# Estimates from a network trained on simulations for materials that may not exist

- rhombohedral NH4AlAsO4F [R3m]: ML-r2SCAN+rVV10 and r2SCAN polaron binding energy for electrons 172 meV